Machine-learning estimates, not calculations

surrogate HSE06 run on 4H-SiC, defect pair of a substitutional In impurity at the Si site and a substitutional Mg impurity at the Si site (InSi–MgSi) (remark: shallow levels aren't counted) finished: double acceptor level (-1/-2) above E_v = 1.08 eV